Learned estimates of DFT results (not simulated directly).

## K2ScSi4O10F (I4/m)
ML-HSE06 hybrid DFT results
estimated band gap: 6.69 eV

## Tl4TiSe4 (P2_1/c)
ML-HSE06 hybrid DFT results
estimated band gap: 2.25 eV